Machine-learning estimates, not calculations

compound  symmetry  system  theory  remark  result
o-hafnium oxide  Pca2$_1$  Al$_{Hf}$–S$_{O}$  ML-estimated hybrid DFT (HSE06)  shallow levels aren't counted  (5+/3+) charge transition level above the VBM 1.23 eV
silicon (Si)  -  diffusion of Si-site vanadium via Si vacancies, charge state +2  estimated DFT (r2SCAN)  -  migration barrier 1.95 eV
gallium nitride (GaN)  -  Co$_{i}$–Ga$_{i}$  surrogate hybrid DFT (HSE06)  -  binding energy E$_b$ ((Co$_{i}$-Ga$_{i}$)$^{0}$ from Co$_{i}^{+}$ + Ga$_{i}^{+}$ + 2 e⁻, > 0 is attractive) 0.67 eV
wurtzite ZnO  -  B on Zn's site next to interstitial H  ML-estimated hybrid DFT (HSE06)  -  binding energy E$_b$ ((B$_{Zn}$-H$_{i}$)$^{0}$ from B$_{Zn}^{+}$ + H$_{i}^{+}$ + 2 e⁻, > 0 is attractive) 0.08 eV
boron nitride (BN)  F$\bar{4}$3m  Cl$_{N}$–Hf$_{B}$  surrogate hybrid DFT (HSE06)  shallow levels aren't counted  (3+/+) charge transition level above the VBM 3.01 eV
SiC  F-43m  Co migration by the vacancy mechanism, 3C, on Si's site, paired with a vacancy of Si, charge +2  ML-predicted DFT (r2SCAN)  -  migration barrier 5.5 eV
bixbyite In2O3  Ia-3  Y on In's site next to a vacancy of In  ML-estimated hybrid DFT (HSE06)  shallow levels aren't counted  (0/3-) charge transition level above the VBM 2.14 eV
Si2N2O  Cmc21  S on O's site next to a vacancy of N  estimated hybrid DFT (HSE06)  -  binding energy E$_b$ ((S$_{O}$-V$_{N}$)$^{3+}$ from S$_{O}^{2+}$ + V$_{N}^{+}$, > 0 is attractive) 0.31 eV
theta-Al2O3  C2/m  Ti on Al's site next to interstitial K  surrogate hybrid DFT (HSE06)  shallow levels aren't counted  (2+/+) charge transition level above the VBM 3.08 eV
alpha-quartz SiO2  P3221  Ag on Si's site next to a vacancy of O  ML-predicted hybrid DFT (HSE06)  shallow levels aren't counted  (-/2-) charge transition level below the CBM 2.86 eV
HZO (HfZrO$_4$)  Pc  In$_{Hf}$–Li$_{i}$, long-range-ordered alloy  ML-hybrid DFT (HSE06)  -  binding energy E$_b$ (Fermi level at the conduction band minimum, > 0 is attractive) 0.25 eV
C-type yttrium oxide  -  Sc$_{Y}$–Sc$_{Y}$  surrogate hybrid DFT (HSE06)  -  binding energy E$_b$ ((Sc$_{Y}$-Sc$_{Y}$)$^{+}$ from Sc$_{Y}^{0}$ + Sc$_{Y}^{+}$, > 0 is attractive) 0.22 eV
monoclinic zirconia  -  Ga$_{O}$–Mg$_{Zr}$  surrogate hybrid DFT (HSE06)  shallow levels aren't counted  (-/2-) charge transition level above the VBM 3.67 eV
α-tin monoxide  -  Al$_{Sn}$–Fe$_{i}$  ML-estimated hybrid DFT (HSE06)  -  binding energy E$_b$ ((Al$_{Sn}$-Fe$_{i}$)$^{+}$ from Al$_{Sn}^{-}$ + Fe$_{i}^{2+}$, > 0 is attractive) 1.11 eV
MgO  Fm-3m  Re migration by the interstitial mechanism, rock-salt, charge +1  ML-hybrid DFT (HSE06)  -  migration barrier 1.44 eV
IGZO (InGaZnO$_4$)  P2/m  As$_{Zn}$–Ba$_{Ga}$, long-range-ordered alloy  ML-estimated hybrid DFT (HSE06)  -  binding energy E$_b$ ((As$_{Zn}$-Ba$_{Ga}$)$^{+}$ from As$_{Zn}^{2+}$ + Ba$_{Ga}^{-}$, > 0 is attractive) 0.85 eV